Machine-learning estimates, not calculations

compound; symmetry; case; theory; result
quartz-type GeO2; -; substitutional Ta on the Ge sublattice paired with Zn at a Ge site; surrogate HSE06; binding energy at E_F = mid-gap 1.78 eV
tetragonal SrTiO3; -; single In atom replacing Sr with Zn occupying one Sr site as its nearest neighbour; estimated HSE06; binding energy, neutral complex from neutral partners 0.05 eV
wurtzite BeO; -; complex of N occupying one O site and the H interstitial at nearest-neighbour separation; ML-HSE06; binding energy (Fermi level at the valence band's top) -1.19 eV
monoclinic ZrO2; -; Li occupying one Zr site as a nearest neighbour of Ti substituting for Zr; surrogate HSE06; charge-neutral pair binding energy 0.34 eV
monoclinic HfO2; P21/c; complex of Ag in place of one Hf atom and C in place of one O atom; ML-estimated HSE06; fixed-charge binding energy for Ag_Hf(-2) + C_O(+6) → Ag_Hf–C_O(+4) 3.79 eV
rutile SnO2; -; Sc on the Sn sublattice paired with a single Be interstitial at nearest-neighbour distance; ML-estimated HSE06; binding energy for E_F pinned at the valence band's top 0.35 eV
3C-SiC; -; As on C's site next to a vacancy of Si; estimated HSE06; binding energy for As_C(+1) + v_Si(-1) → As_C–v_Si(0) 3.09 eV
β-Si3N4; -; C substituting for Si paired with Zr substituting for Si at nearest-neighbour distance; ML-HSE06; binding energy of the pair in charge state 0 0.73 eV
zircon, ZrSiO4; -; nearest-neighbor pair of yttrium in place of one zirconium atom and carbon replacing an oxygen atom; ML-predicted HSE06; pair binding energy (C_O(+2) + Y_Zr(-1) → C_O–Y_Zr(+1)) 0.95 eV
alpha-Al2O3; R-3c; P_Al substitutional defect as a nearest neighbour of Be occupying one Al site; ML-estimated HSE06; Fermi-level-dependent binding energy at the valence band's top -0.51 eV
A-La2O3; -; F on O's site next to Zr on La's site; estimated HSE06; binding energy, neutral complex from neutral partners 0.58 eV
hexagonal BN; -; one Nb atom in place of a host B atom and the P_B substitutional defect on neighbouring sites; ML-predicted HSE06; neutral binding energy 1.26 eV
zinc-blende GaSb; -; Al on Ga's site next to S on Sb's site; estimated HSE06; binding energy in the neutral charge state 0.21 eV
wurtzite GaN; P63mc; C substituting for N with C at an interstitial site as its nearest neighbour; surrogate HSE06; binding energy with pair and constituents neutral 2.76 eV
silicon; -; first-neighbour pair formed by Li at an interstitial site and the Se_Si substitutional defect; surrogate HSE06; binding energy, neutral complex from neutral partners 0.54 eV
germanium; -; complex of a single S atom replacing Ge and an interstitial O atom at nearest-neighbour separation; ML-predicted HSE06; energy gain upon S_Ge(0) + O_i(0) → S_Ge–O_i(0) 0.62 eV